Rough figures, taken from calculations and perturbed at random

Compound  Symmetry  Case  Method  Remark  Result
gallium(III) nitride (GaN)  -  Li dopant on a Ga site neighboring an Al dopant on a Ga site  approximate HSE06 hybrid DFT  -  binding energy (positive if they attract) (Al_Ga(0) + Li_Ga(0) → Al_Ga–Li_Ga(0)) -0.37 eV
HZO (HfZrO₄)  Pc, #7  O-site vacancy neighboring a Sc dopant on a Hf site, ordered mixed crystal  approximate HSE06 hybrid DFT  -  binding energy (positive if they attract) (Sc_Hf(-1) + v_O(-2) → Sc_Hf–v_O(-3)) -0.19 eV
alpha-aluminum oxide  -  Y dopant on an Al site neighboring a C dopant on an Al site  approximate HSE06 hybrid DFT  C_Al–Y_Al(-5) can rearrange into a lower defect; C_Al–Y_Al(-5) has rearranged away from the named sites; the host may rearrange around C_Al–Y_Al(-5); C_Al–Y_Al(-5) may not be converged; the host may rearrange around C_Al(-3)  binding energy (positive if they attract) (C_Al(-3) + Y_Al(0) + 2 e⁻ → C_Al–Y_Al(-5)) 4.12 eV
IGZO (InGaZnO₄)  P2/m, #10  In-site vacancy neighboring a W dopant on an In site, ordered mixed crystal  approximate HSE06 hybrid DFT  -  binding energy (positive if they attract) (W_In(+2) + v_In(-3) → W_In–v_In(-1)) 3.09 eV
silicon (Si)  -  Te-vacancy complex  approximate HSE06 hybrid DFT  -  binding energy (positive if they attract) (Te_Si(+2) + v_Si(-1) → Te_Si–v_Si(+1)) 2.31 eV
alpha-quartz germania  P3₁21, #152  Y dopant on a Ge site neighboring a P dopant on a Ge site  approximate HSE06 hybrid DFT  Y_Ge can rearrange into a lower defect  binding energy (positive if they attract) (between neutral defects) 4.98 eV
aluminum nitride (AlN)  -  N-site vacancy neighboring a Hf dopant on an Al site  approximate HSE06 hybrid DFT  -  binding energy (positive if they attract) (Hf_Al(+1) + v_N(+2) → Hf_Al–v_N(+3)) -0.38 eV
gallium(III) arsenide (GaAs)  -  Ga-site vacancy neighboring an In dopant on a Ga site  approximate HSE06 hybrid DFT  In_Ga–v_Ga can rearrange into a lower defect; v_Ga can rearrange into a lower defect  binding energy (positive if they attract) (In_Ga(0) + v_Ga(-1) → In_Ga–v_Ga(-1)) 0.26 eV
beta-gallium(III) oxide  C2/m, #12  Mg dopant on a Ga site neighboring a Mg dopant on a Ga site  approximate HSE06 hybrid DFT  -  binding energy (positive if they attract) (Mg_Ga(-1) + Mg_Ga(0) → Mg_Ga–Mg_Ga(-1)) -0.29 eV
α-quartz SiO2  P3221  vacancy of O next to a vacancy of O  approximate HSE06 hybrid DFT  -  binding energy (positive if they attract) (v_O(0) + v_O(0) → v_O–v_O(0)) 0.61 eV
m-hafnia  -  Sn dopant on a Hf site neighboring a La dopant on a Hf site  approximate HSE06 hybrid DFT  the host may rearrange around La_Hf(+2)  binding energy (positive if they attract) (Fermi level at the host's own trapped hole's level) 0.85 eV
c-boron nitride  -  H interstitial defect neighboring a C dopant on a B site  approximate HSE06 hybrid DFT  -  binding energy (positive if they attract) (C_B(+1) + H_i(0) → C_B–H_i(+1)) 1.34 eV
zincblende SiGe  F4̄3m, #216  C dopant on a Si site neighboring a B dopant on a Ge site, ordered mixed crystal  approximate HSE06 hybrid DFT  B_Ge–C_Si(-1) can rearrange into a lower defect; C_Si(0) can rearrange into a lower defect  binding energy (positive if they attract) (between neutral defects) -0.85 eV
4H-silicon carbide  -  interstitial C neighboring a B dopant on a Si site  approximate HSE06 hybrid DFT  -  binding energy (positive if they attract) (Fermi level at mid-gap) 3.42 eV